Neural-network predictions for materials that may not exist:

LaCuAl4 in P2/m, monoclinic / ML-r2SCAN / highest phonon frequency 368 cm-1
NbPt2B2C in I4/mmm, tetragonal / ML-r2SCAN / highest phonon frequency 1092 cm-1
Li2FeGeO4 in Pna21, orthorhombic / ML-r2SCAN+U / highest phonon frequency 808 cm-1
CuIn2S4 in I-4 / ML-r2SCAN / highest phonon frequency 331 cm-1
Rb3KSe2 in P-4m2 / ML-r2SCAN+rVV10 / highest phonon frequency 146 cm-1
BaRh2Si2 in F222, orthorhombic / ML-r2SCAN / highest phonon frequency 422 cm-1
Rb2Mn3(HPSe3)4 in P21 / ML-r2SCAN+U / highest phonon frequency 1895 cm-1
Nb2TlAuSeS3 in P-1 / ML-r2SCAN / highest phonon frequency 408 cm-1
Na2ScSn in Pmmn, orthorhombic / ML-r2SCAN / highest phonon frequency 223 cm-1
Mo2O3 in P-31c / ML-r2SCAN+U / highest phonon frequency 669 cm-1
Bi2OSe2 in Cmc21, orthorhombic / ML-r2SCAN / highest phonon frequency 475 cm-1
Li6Pu2GaAgSe8 in P21/c, monoclinic / ML-r2SCAN+rVV10 / highest phonon frequency 369 cm-1
Na2CaNb6Zn2O19 in Ibam, orthorhombic / ML-r2SCAN / highest phonon frequency 894 cm-1
Gd2Ti3Ge4 in Pnma, orthorhombic / ML-r2SCAN / highest phonon frequency 296 cm-1
Cu2Nb2O7 in Fdd2, orthorhombic / ML-r2SCAN / highest phonon frequency 896 cm-1
Sc3UO6Cl3 in P61, hexagonal / ML-r2SCAN / highest phonon frequency 807 cm-1
Cs3FeS3 in R3m, rhombohedral / ML-r2SCAN+rVV10 / highest phonon frequency 368 cm-1
Mn2Pt3Ti in P-3m1, trigonal / ML-r2SCAN / highest phonon frequency 265 cm-1
Ca3Fe4O9 in Cmm2, orthorhombic / ML-r2SCAN / highest phonon frequency 755 cm-1
SnMo2O8 in Pmn21, orthorhombic / ML-r2SCAN / highest phonon frequency 1034 cm-1
Mg3Al4In4P2Se20 in C2/m, monoclinic / ML-r2SCAN+rVV10 / highest phonon frequency 478 cm-1
Na2MgTe2 in Amm2, orthorhombic / ML-r2SCAN / highest phonon frequency 293 cm-1
CsSr3RuO6 in R-3c, rhombohedral / ML-r2SCAN / highest phonon frequency 631 cm-1
TlV3O8 in P21/m / ML-r2SCAN / highest phonon frequency 1060 cm-1
ZrNb(AsO4)3 in R3c, rhombohedral / ML-r2SCAN / highest phonon frequency 1044 cm-1
MgTiSi2BiSe6 in P-1, triclinic / ML-r2SCAN / highest phonon frequency 484 cm-1
Ca3Ga4S9 in Cmm2, orthorhombic / ML-r2SCAN / highest phonon frequency 426 cm-1
ScAg3Te3 in R-3 / ML-r2SCAN+rVV10 / highest phonon frequency 221 cm-1
ordered MgSe0.8125S0.1875 in P63/mmc, hexagonal / ML-r2SCAN / highest phonon frequency 363 cm-1
YHfGa2F2 in C2/m, monoclinic / ML-r2SCAN / highest phonon frequency 412 cm-1
Dy(LiCO2)3 in R3m, rhombohedral / ML-r2SCAN / highest phonon frequency 1802 cm-1
Mg3Sc4O9 in R3 / ML-r2SCAN / highest phonon frequency 736 cm-1